# Machine-learning estimates for materials that may not exist (not simulated directly)

Zn3K2S4 (Ibam), at 300 K
functional: ML-r2SCAN
percentage contribution of four-phonon processes to the scattering of heat-carrying phonons: 18

ZrAu2PtO5 (Pm), at 300 K
functional: ML-r2SCAN
percentage contribution of four-phonon processes to the scattering of heat-carrying phonons: 9

MoCaO4 (Cmcm), at 300 K
functional: ML-r2SCAN
percentage contribution of four-phonon processes to the scattering of heat-carrying phonons: 12

ZnSrF4 (I4/mcm), at 300 K
functional: ML-r2SCAN
percentage contribution of four-phonon processes to the scattering of heat-carrying phonons: 19

PtSe6Br2 (P-1), at 300 K
functional: ML-r2SCAN+rVV10
percentage contribution of four-phonon processes to the scattering of heat-carrying phonons: 12

KAg3H5F3 (P1), at 300 K
functional: ML-r2SCAN
percentage contribution of four-phonon processes to the scattering of heat-carrying phonons: 22

Mg3EuS4 (Pm), at 300 K
functional: ML-r2SCAN
percentage contribution of four-phonon processes to the scattering of heat-carrying phonons: 11

NdNbO4 (C2/c), at 300 K
functional: ML-r2SCAN
percentage contribution of four-phonon processes to the scattering of heat-carrying phonons: 10

FrMn4AgPb4Cl18 (I41/a), at 300 K
functional: ML-r2SCAN+U+rVV10
percentage contribution of four-phonon processes to the scattering of heat-carrying phonons: 16

Rb2BiMoO4(VO4) (Ibca), at 300 K
functional: ML-r2SCAN
percentage contribution of four-phonon processes to the scattering of heat-carrying phonons: 25

SnAl4O8 (C2/m), at 300 K
functional: ML-r2SCAN
percentage contribution of four-phonon processes to the scattering of heat-carrying phonons: 2.9

FeTlI3 (Pnma), at 300 K
functional: ML-r2SCAN+U+rVV10
percentage contribution of four-phonon processes to the scattering of heat-carrying phonons: 13